Machine-learning estimates, not calculations

[ML-HSE06] α-Al2O3, single O interstitial directly beside the Be_Al substitutional defect: binding energy (positive if they attract) (Be_Al(+1) + O_i(+1) → Be_Al–O_i(+2)) = 1.21 eV
[estimated HSE06] 4H-SiC, substitutional N on the C site and one Au atom in place of a host C atom side by side: binding energy, neutral complex from neutral partners = 2.56 eV
[ML-HSE06] CaF2 (space group Fm-3m), complex of silver at a calcium site and a Ni_i interstitial: binding energy for E_F pinned at mid-gap = 1.05 eV
[surrogate HSE06] wurtzite ZnO, nearest-neighbor pair of interstitial nitrogen and chlorine at an oxygen site: binding energy of the complex formed via Cl_O(+1) + N_i(+1) → Cl_O–N_i(+2) = -1.02 eV
[surrogate HSE06] HfZrO4 (space group Pc), nearest-neighbor pair of an O vacancy and Ta at a Zr site, an ordered alloy: binding energy of the complex formed via Ta_Zr(-1) + v_O(-1) → Ta_Zr–v_O(-2) = 0.95 eV
[ML-HSE06] wurtzite GaN, single Ga vacancy in the first coordination shell of one Re atom in place of a host Ga atom: binding energy of the +1 complex = 2.4 eV
[surrogate HSE06] tetragonal SrTiO3, Re_Sr-Zn_Ti pair: pair binding energy (Re_Sr(0) + Zn_Ti(-2) → Re_Sr–Zn_Ti(-2)) = 0.11 eV
[ML-HSE06] β-Si3N4 (space group P63/m), first-neighbour pair formed by a single Zr atom replacing Si and K occupying one Si site: binding energy of the neutral pair = 0.69 eV
[estimated HSE06] hexagonal La2O3 (space group P-3m1), Si_La-Sn_La pair: Fermi-level-dependent binding energy at mid-gap = 0.32 eV
[ML-predicted HSE06] diamond-cubic Ge, In in place of one Ge atom next to interstitial K: binding energy (positive if they attract) (between neutral defects) = 1.18 eV
[ML-estimated HSE06] monoclinic ZrO2 (space group P21/c), first-neighbour pair formed by Cd at a site normally held by Zr and substitutional Ge on the Zr site: binding energy, neutral complex from neutral partners = 0.64 eV
[ML-estimated HSE06] zinc-blende InP, nearest-neighbor pair of a Be_i interstitial and a hafnium atom occupying an indium site: charge-conserving binding energy for Hf_In(+1) + Be_i(0) → Hf_In–Be_i(+1) = 0.3 eV
[ML-predicted HSE06] cubic Y2O3 (space group Ia-3), extra Cl atom between lattice sites in the first coordination shell of Ga occupying one Y site: binding energy (attraction positive) for Ga_Y(0) + Cl_i(-1) → Ga_Y–Cl_i(-1) = 0.68 eV
[estimated HSE06] polar orthorhombic HfO2, W on Hf's site next to Y on Hf's site: binding energy (positive if they attract) (W_Hf(-4) + Y_Hf(-1) → W_Hf–Y_Hf(-5)) = -0.35 eV
[ML-estimated HSE06] CuAu-I ordered InGaAs2 (space group P-4m2), Ti_In substitution beside Se on the As site, an ordered alloy: complex binding energy with E_F at the conduction band's bottom = -0.38 eV
[ML-estimated HSE06] bixbyite In2O3, complex of Cu substituting for In and Sc on the In site: binding energy for all-neutral constituents = 0.17 eV
[ML-estimated HSE06] alpha-quartz SiO2, K on Si's site next to interstitial Cr: binding energy (positive if they attract) (Fermi level at mid-gap) = 3.76 eV
[ML-estimated HSE06] zinc-blende ZnTe, Cl on Te's site next to Sc on Zn's site: binding energy for Cl_Te(-1) + Sc_Zn(+1) → Cl_Te–Sc_Zn(0) = 0.97 eV
[surrogate HSE06] zinc-blende GaP (space group F-43m), F interstitial beside Ta at a Ga site: pair binding energy (Ta_Ga(+1) + F_i(-1) → Ta_Ga–F_i(0)) = 0.79 eV
[ML-HSE06] rutile GeO2, F on O's site next to Li on Ge's site: binding energy, neutral complex from neutral partners = 4.32 eV
[ML-HSE06] silicon, nearest-neighbor pair of a sodium atom at an interstitial site and a manganese interstitial: association energy for Mn_i(0) + Na_i(+1) → Mn_i–Na_i(+1) = 0.26 eV
[ML-predicted HSE06] zircon-type HfSiO4, first-neighbour pair formed by the Cl_O substitutional defect and an extra O atom between lattice sites: binding energy (Fermi level at the valence band's top) = 0.07 eV
[ML-estimated HSE06] β-Ga2O3, Te replacing an O atom paired with Zr replacing a Ga atom: energy released by the reaction Te_O(+2) + Zr_Ga(+1) → Te_O–Zr_Ga(+3) = -0.76 eV
[estimated HSE06] zinc-blende ZnS, Ta substituting for Zn directly beside the Be_i defect: binding energy evaluated at mid-gap = -0.83 eV
[estimated HSE06] bulk hexagonal BN, complex of tin at a boron site and a W_B substitution: pair binding energy at total charge -2 = 0.57 eV
[estimated HSE06] zinc-blende SiGe (space group F-43m), Sc-on-Ge substitution paired with Al at a site normally held by Si at nearest-neighbour distance, an ordered alloy: binding energy of the pair in charge state -2 = -0.58 eV
[ML-predicted HSE06] rhombohedral LaAlO3, nearest-neighbor pair of tin substituting for aluminum and iron in place of one aluminum atom: charge-neutral pair binding energy = 1.66 eV
[ML-HSE06] anatase TiO2, silver at a titanium site next to substitutional aluminum on the titanium sublattice: fixed-charge binding energy (q = -1) = 0.46 eV
[ML-HSE06] rutile SnO2 (space group P42/mnm), complex of substitutional N on the O sublattice and an Y atom occupying a Sn site: neutral binding energy = 0.48 eV
[ML-predicted HSE06] 2H-WSe2 (space group #194), defect pair of Ti incorporated on the W sublattice and interstitial vanadium: binding energy of the complex (neutral pair from neutral constituents, > 0 is attractive) = 3.12 eV
[surrogate HSE06] sinoite (Si2N2O), sodium at a silicon site beside carbon in place of one silicon atom: charge-conserving binding energy for C_Si(0) + Na_Si(0) → C_Si–Na_Si(0) = 1.57 eV
[ML-HSE06] C (space group Fd-3m), one Be atom in place of a host C atom directly beside an interstitial Na atom: binding energy (positive if they attract) (Fermi level at mid-gap) = 3.11 eV